Machine-learning estimates, not calculations

crystal; space group; system; functional; binding energy of the 0 complex [eV]
monoclinic HfO2; P21/c; nearest-neighbor pair of a Ni interstitial and Ag in place of one Hf atom; ML-estimated HSE06; 2.41